Mg0.1875Zn0.8125O/In0.1875Al0.6875Ga0.125N on ZnO(0001) was studied in ML-HSE06 + SOC (remark: this method failed a lab check), where its hole barrier from the first layer into the second equals 0.16 eV.